Estimates, from a fitted model

# ML-estimated highest phonon frequency [cm⁻¹]; ML-estimated fusion temperature [K]; ML-estimated heat of formation [eV/atom]; ML-estimated total thermal conductivity [W/(m K)]
Te0.9Se0.1: 165 670 -0.03 1.25
RbSiNS: 1161 1100 -1.20 2.29
InBiS4: 377 1000 -0.44 1.02
Cd(CsO)2: 454 950 -1.34 1.03
Sr3Si2S3O16: 1229 1300 -2.58 2.49
ScBr3: 283 1000 -1.99 1.70
Na5YO4: 457 1500 -2.13 4.69
MgHg2Se3: 289 1100 -0.63 0.77